This document contains no calculations or measurements, only machine-learned estimates of what each named method would give. Some random noise has been added.

Entry for a single Pd interstitial at an interface site in the TaSi2/Ge(111) stack (remark: an idealized interface): estimated r2SCAN dopant segregation energy (best interface site relative to the semiconductor interior, negative if the interface is preferred) = -2.2 eV.
As for a defect pair in SiGe, ordered as zinc blende (the real alloy is random) with the Pd-on-Si substitution next to an extra Ta atom between lattice sites, the pairing energy (isolated neutral defects minus neutral pair, positive if bound) with estimated HSE06 comes out at about 2.13 eV.
When an extra Hf atom between lattice sites with substitutional Cd on the Si site as its nearest neighbour in 4H-SiC is treated with estimated HSE06, the association energy (energy released on pairing, with all species neutral) is 4.4 eV.
The pairwise binding energy obtained with estimated HSE06 for an adsorbed Fe atom immediately neighbouring an extra Pd atom on the monolayer in monolayer MoS2 (remark: all defects neutral) is 1.74 eV.
When Sn(100) bonded to B-ended ScB2(11-21) (aluminium diboride structure) with an amount of C equivalent to 0.92 ML in between (remark: not checked against measurements) is treated with estimated r2SCAN, the relaxed separation energy per unit area is 0.3 J/m².
With exchange and correlation described by estimated HSE06, the neutral-state binding energy for F occupying one Ge site immediately neighbouring one In atom in place of a host Ge atom in SiGe, ordered as zinc blende (the real alloy is random) is about 1.4 eV.
Question: For the 1NN complex of the H interstitial with one Zr atom in an interstitial position in hexagonal La2O3, what is the neutral-pair binding energy (positive when the pair is more stable than its separate neutral parts) in estimated HSE06? Answer: about 1.5 eV.
The estimated HSE06 value of the binding energy for a pair of adjacent defects in Ge comprising Ga at a site normally held by Ge and the Cr_Ge substitutional defect (remark: all defects neutral) is about 0.5 eV.
This section concerns a defect pair in SiGe (F-43m) with Ag at a site normally held by Ge next to interstitial N, whose neutral-pair binding energy in estimated HSE06 is 1.42 eV.
For Pd(111) deposited over 7.1e14 B atoms per square centimetre on rhombohedral MoB2-type MoB2(10-14) (remark: not checked against measurements), estimated r2SCAN gives the work of separation as about 2.4 J/m².
For substitutional Cr on the Be site adjacent to substitutional Ta on the Be site in BeO (P63mc), the estimated HSE06 pair binding energy (neutral charge states, negative if unbound) is 1.7 eV.
Next is substitutional Br on the Te site in the first coordination shell of S occupying one Te site in CdTe, where estimated HSE06 puts the neutral complex binding energy at 0.11 eV.
Estimated minimum segregation energy (interface minus semiconductor interior, at the most favourable site) for Sb substituting for Si at the interface between VIr and Si(001) (remark: an idealized interface) (estimated r2SCAN): about -0.56 eV.
Next is the Cr(110)/Zr-ended SrZrO3(101) (orthorhombic perovskite structure) boundary decorated with 1/3 ML of H (remark: this method failed a lab check: a work of adhesion's change between two substrates), where estimated r2SCAN+rVV10 puts the impurity-modified work of separation at 1.38 J/m2.
The entry for the nearest-neighbour configuration of a single B interstitial and a single Ni interstitial in 3C-SiC records the estimated HSE06 pair binding energy (energy of the isolated neutral defects minus that of the neutral pair) as 1.9 eV.
According to estimated r2SCAN, the interfacial segregation energy for the C_i defect at the boundary between Si(110) and a film of Ca5Ge3 (remark: an idealized interface) equals -2.0 eV.
